- Sr2NpPuO6 in P21/c: ML-r2SCAN+U hole effective mass m_h* 5 m_0
- Na2CaBr3Cl in Immm, no. 71: ML-r2SCAN+rVV10 hole effective mass m_h* 2.3 m_0
- MnTl2O5 in Pnma: ML-r2SCAN+U hole effective mass m_h* 4 m_0
- SrGd2BeO5 in Pna21: ML-r2SCAN hole effective mass m_h* 4 m_0
- Zr3Pt3As4 in P1: ML-r2SCAN hole effective mass m_h* 1.1 m_0
- barium nickel tin oxide (BaNi2SnO5) in I4/mcm, no. 140: ML-r2SCAN hole effective mass m_h* 3 m_0
- Ca3GeTe4S in P-1: ML-r2SCAN hole effective mass m_h* 0.8 m_0
- KGeHTe3 in P1: ML-r2SCAN+rVV10 hole effective mass m_h* 0.7 m_0
- SrVO3Cl in Pnma, no. 62: ML-r2SCAN hole effective mass m_h* 4 m_0
- strontium magnesium iridium oxide (Sr2MgIrO6) in I4/m, no. 87: ML-r2SCAN+rVV10, averaged at 300 K direction-averaged hole mass 2.4 m_0
- calcium yttrium hydride (CaY2H8) in Immm, no. 71: ML-r2SCAN hole effective mass m_h* 0.4 m_0
- C5H12GaN in P21/c: ML-r2SCAN+rVV10 hole effective mass m_h* 6 m_0
- Cs2Mn7In3Sb3O21 in P2221: ML-r2SCAN+U hole effective mass m_h* 8 m_0
- CsK2MnCl6 in P63/mcm: ML-r2SCAN+U+rVV10 hole effective mass m_h* 6 m_0
- indium tin telluride (In2SnTe4) in Cccm, no. 66: ML-r2SCAN+rVV10 hole effective mass m_h* 0.4 m_0
- praseodymium yttrium aluminum oxide (Pr12YAl7O30) in P42/mcm, no. 132: ML-r2SCAN hole effective mass m_h* 2.1 m_0
- beryllium lanthanum platinum oxide (BeLa2PtO5) in P4/mbm, no. 127: ML-r2SCAN hole effective mass m_h* 2.1 m_0
- Cs2Zr7CI18 in R-3, no. 148: ML-r2SCAN+rVV10 hole effective mass m_h* 5 m_0
- LiV5SbOF20 in P3m1, no. 156: ML-r2SCAN+U hole effective mass m_h* 17 m_0
- Cs3TbDy2Se3S3 in P21/c, no. 14: ML-r2SCAN hole effective mass m_h* 0.8 m_0
- silver zinc fluoride (Ag2ZnF6) in C2/m, no. 12: ML-r2SCAN+U hole effective mass m_h* 5 m_0
- Rb3AsO4 in Pnma, no. 62: ML-r2SCAN+rVV10 hole effective mass m_h* 13 m_0
- α-Eu2GeS4: ML-r2SCAN hole effective mass m_h* 26 m_0
- LaHfO2(AsO4) in P4/n: ML-r2SCAN hole effective mass m_h* 4 m_0
- Bi2AsH3Se6 in P-4, no. 81: ML-r2SCAN+rVV10 hole effective mass m_h* 1.0 m_0
- potassium lanthanum yttrium oxide (K3La2YO6) in C2/m, no. 12: ML-r2SCAN hole effective mass m_h* 4 m_0
- magnesium ruthenium chloride (MgRuCl6) in P-31m, no. 162: ML-r2SCAN+rVV10 hole effective mass m_h* 6 m_0
- Rb3Na6Al2GaO9 in P21/m, no. 11: ML-r2SCAN hole effective mass m_h* 12 m_0
- Sr3Ga3Ge2NbO14 in P321, no. 150: ML-r2SCAN hole effective mass m_h* 6 m_0
- K5In2SbTe4S4 in Pmc21, no. 26: ML-r2SCAN+rVV10 hole effective mass m_h* 1.3 m_0
- rubidium rhenium selenide (Rb2Re3Se6) in C2/c, no. 15: ML-r2SCAN hole effective mass m_h* 1.6 m_0
- cadmium rhodium protactinium oxide (Cd2RhPaO6) in Fm-3m, no. 225: ML-r2SCAN hole effective mass m_h* 2.0 m_0